# Output of a DFT surrogate

UIr2Si2 (space group No. 129) by ML-DFT-r2SCAN -> bulk modulus 196 GPa
MgF2 (space group No. 136), interstitial H by ML-r2SCAN with HSE06 band edges (remark: further charges may be stable) -> (0/-) charge transition level above the VBM 7.3 eV
Cs2Sb4O11 (space group No. 12) by ML-DFT-HSE06 -> high-frequency dielectric constant 3.2
interface of Al0.3125Ga0.6875P0.6875Sb0.3125 with Al0.4375Ga0.5625As0.5Sb0.5, (001) orientation, at the in-plane lattice constant of InP by ML-HSE06 + spin-orbit coupling (remark: this method failed a lab check) -> valence band offset (first layer relative to the second layer) 0.0 eV